- Ag2Sb4O11 (R3c): ML-r²SCAN ab-plane hole mass 13.1 m₀